{"compound": "monoclinic Lu₂WO₆(100) covered by enargite Cu₃AsS₄(010), lattice match 2", "method": "ML-r²SCAN+rVV10 with HSE06 band edges", "valence band offset of Cu₃AsS₄ with respect to Lu₂WO₆ [eV]": 2.6}
{"compound": "orthorhombic CaNb₂O₄(100) covered by cubic CsPbBr₃(100), lattice match 2", "method": "ML-r²SCAN+rVV10 with HSE06 band edges", "valence band offset of CsPbBr₃ with respect to CaNb₂O₄ [eV]": -0.9}